Approximate values from a learned model for known or invented materials (not first-principles results)

BaRa3Hf4Ti12O36 (No. 119) by ML-r²SCAN -> average linear thermal expansion coefficient at room temperature 7.0 10⁻⁶/K
Cs2BeSnS4 (No. 4) by ML-r2SCAN+rVV10, quasi-harmonic to first order -> direction-averaged linear expansion coefficient αL(300 K) computed with the r2SCAN functional 24.6 10⁻⁶/K
LuP3Rh2O12 (C2) by ML-r2SCAN, quasi-harmonic to first order -> direction-averaged linear expansion coefficient αL(300 K) computed with the r2SCAN functional 4.1 10⁻⁶/K
Mg7Be5CoMo7Ru14 (No. 10) by ML-r²SCAN -> average linear thermal expansion coefficient at room temperature 7.7 10⁻⁶/K